- ordered MgZr0.25Ti0.75 in P3m1: ML-r²SCAN estimated band gap Eg 0.00 eV
- non-crystalline Al$_{0.83}$Ti$_{0.17}$O$_{0.98}$N$_{0.4}$: an ML model of a learned potential density 3.23 g/cm3
- Ti6Al2Fe4O21 in Fmm2, migration of the Fe vacancy, ion charge: 3, path: the easiest: ML-r2SCAN+U on a learned potential's paths migration barrier 1.64 eV
- interface of GaAs with Al0.3125Ga0.6875As0.8125Sb0.1875, (110) orientation, at the in-plane lattice constant of GaAs: ML-HSE06 + spin-orbit coupling (remark: this method failed a lab check) electron barrier from the first layer into the second layer 0.25 eV